Approximate values: calculated results with some random noise added.

If you need the electron barrier from the first layer into the second for In0.0625Al0.9375As0.25Sb0.75/ZnS0.125Te0.875 on ZnS0.125Te0.875(110) (remark: this method failed a lab check: barrier for electrons), approximate HSE06+SOC gives about 0.07 eV.
The approximate HSE06 data give the binding energy (positive if they attract) (v_N(0) + H_i(-1) → v_N–H_i(-1)) for the vacancy–H complex (V_N–Hᵢ) in h-BN (P6₃/mmc) as 2.1 eV.
Approximate r2SCAN+rVV10 with HSE06 band edges predicts the hole barrier for a monoclinic NbAs₂(201̄) contact on monoclinic B₄C(010) (remark: this method failed a lab check: a barrier's change between two metals on one substrate) to be 1.3 eV.
[approximate PBE0] The transition level above valence band (+4/+1) for the N–Si complex (N_O–Si_Al) in rhombohedral AlLaO₃ is 1.6 eV.
Our approximate r2SCAN estimate of the lowest energy found relative to the nearest pair (charge -4, 5.67 Å apart) for the vacancy–vacancy complex (V_Zn–V_Zn) in sphalerite ZnSe (remark: v_Zn–v_Zn can rearrange into a lower defect) is about -0.36 eV.
What does approximate r2SCAN give for the unrelaxed work of separation of amorphous ZrO₂ covered by crystalline MoTaC₂, interfacial oxygen 2 nm⁻² (remark: a learned potential made the glass)? 3.41 J/m².
Entry for Al on Si's site next to As on Si's site in alpha-quartz SiO2 (P3221): approximate HSE06 binding energy (positive if they attract) (between neutral defects) = about 3.83 eV.
Approximate HSE06+SOC predicts the shift of the electron barrier for arsenic replacing silicon at site 1 (surrounded by 2 Ge and 2 Si) in atomic layer 3 of sample 1 of an amorphous Ti₀.₅₀(Si,Ge)0.50 contact on Si₀.₅Ge₀.₅ to be about -0.57 eV.
Applied to the B–Sn complex (B_Ge–Sn_Ge) in diamond-cubic Ge (Fd3̄m), approximate r2SCAN gives the lowest energy found relative to the nearest pair (charge -1, 4.01 Å apart) as about -0.08 eV.
Going by approximate HSE06, the energy relative to the main interface site (in place of Ga, in the interior of In0.25Ga0.75As) for the Mn-for-Ga or Mn-for-In substitution at the heterointerface of In₀.₂₅Ga₀.₇₅As on (001)-oriented GaAs (at a coverage of 1.56 × 10¹⁴ atoms cm⁻²) should be about -0.06 eV.
With exchange and correlation described by approximate r2SCAN, the migration barrier (in all three dimensions) for Mg migration by the interstitial mechanism in ZnTe (F-43m, zinc-blende, charge +2) is about 0.55 eV.
Modelling F on O's site next to a vacancy of Sc in cubic Sc2O3 (Ia-3) with approximate PBE0, one finds that the binding energy (positive if they attract) (F_O(+1) + v_Sc(-3) → F_O–v_Sc(-2)) is 0.95 eV.
The approximate r2SCAN data give the transition level above valence band (0/-2) for the Ca–Cu complex (Ca_Al–Cuᵢ) in α-Al₂O₃ (R3̄c) (remark: the host may rearrange around Ca_Al–Cu_i(-2)) as 6.3 eV.
Next is the Sc–vacancy pair moving on the Y sublattice in rhombohedral YOF (R3̄m, 3- charge state), where approximate r2SCAN puts the migration barrier (within the (0 0 1) plane) at 2.74 eV.
